A machine-learned model estimated all of the following values to approximate the stated functional; they are not calculations or measurements. Some random noise has been added.

For a defect pair of a Cl interstitial and substitutional Re in silicon (Si), the ML-estimated HSE06 hybrid DFT E_bind (positive = bound) for neutral defects is 1.48 eV.
At the ML-estimated HSE06 hybrid DFT level, the pairing energy for neutral pair from neutral constituents (positive if bound) for a vacancy of Ge next to interstitial O in zinc-blende SiGe (F-43m, an ordered alloy) is 2.43 eV.
As for a hydrogen dopant on a silicon site paired with an interstitial chromium atom in zinc blende Si0.5Ge0.5 (an ordered alloy), the complex binding energy for neutral pair from neutral constituents (positive if bound) with ML-estimated HSE06 hybrid DFT comes out at 2.28 eV.
In this work, the binding energy (positive if they attract) (between neutral defects) for the Sb_Si-Mnᵢ associate in diamond cubic silicon at the ML-estimated HSE06 hybrid DFT level is 0.30 eV.
For a system consisting of a vacancy whose nearest neighbours include one N and two In in diamond-cubic Ge (Fd-3m), the ML-estimated HSE06 hybrid DFT cluster binding energy (isolated neutral vacancy and dopants minus the neutral cluster) is 3.5 eV.
Here the binding energy (positive if they attract) (between neutral defects) for the Ca(Si)–Sᵢ center in zincblende SiGe (alloy with ordered site occupancy) is given by ML-estimated HSE06 hybrid DFT as about 2.0 eV.
Estimated E_bind (positive = bound) for neutral pair from neutral constituents for a Co_{Ge}-Co_{Ge} pair in zincblende Si0.5Ge0.5 (an ordered alloy) (ML-estimated HSE06 hybrid DFT): about 0.52 eV.
Turning to Mn on Ge's site next to interstitial Al in diamond-cubic Ge (Fd-3m), the ML-estimated HSE06 hybrid DFT binding energy E_b for neutral defects (energy released on pairing) amounts to 2.5 eV.
Question: For Li on Si's site next to Ru on Ge's site in zinc-blende SiGe (F-43m, an ordered alloy), what is the binding energy for neutral pair from neutral constituents (energy cost of separating the pair) in ML-estimated HSE06 hybrid DFT? Answer: about 2.1 eV.
Turning to an extra Ta atom between lattice sites added to a vacancy whose nearest neighbours include one B in Ge, the ML-estimated HSE06 hybrid DFT incremental binding energy (separate cluster and interstitial minus the combined complex, all neutral) amounts to about 4.46 eV.
For the complex formed when interstitial N joins a vacant site bordered by four In in substitutional positions in diamond-cubic Ge (Fd-3m), we find the ML-estimated HSE06 hybrid DFT trapping energy (energy released when the neutral cluster binds one more neutral interstitial) to be about 3.53 eV.
Next is the Ba_Ge–N_i pair in zinc blende Si0.5Ge0.5 (ordered alloy phase), where ML-estimated HSE06 hybrid DFT puts the association energy (isolated defects minus complex) for neutral pair from neutral constituents at 2.4 eV.
The value we adopt for the ML-estimated HSE06 hybrid DFT binding energy E$_{b}$ (neutral pair from neutral constituents, positive means attraction) of Co on Si's site next to Ga on Si's site in diamond cubic Si (Fd-3m) is 0.3 eV.
